# ML-estimated optical dielectric constant of Lu2Te3: 8
# ML-estimated optical dielectric constant of In4C3: 9